{"formula": "CaO2 (001)/CoAl (110)", "xc": "ML-r2SCAN+rVV10", "remark": "this method failed a lab check", "work of separation [J/m²]": 4.50}
{"formula": "amorphous As28Se72", "xc": "ML-r2SCAN+rVV10", "remark": "a learned potential made the glass", "density [g/cm³]": 4.35}
{"formula": "Ca2BeIr3P4", "sg": "No. 164", "case": "(0001) facet", "xc": "an ML model of the study of adsorption in HSE06+D4 (starting from r2SCAN's structures)", "adsorption energy of CO by HSE06+D4 [eV]": -1.50}
{"formula": "amorphous Si0.05B0.6H0.35 (ρ = 1.876 g/cm³)", "xc": "ML-r2SCAN+rVV10", "remark": "a learned potential made the glass", "formation energy [eV/atom]": 0.10}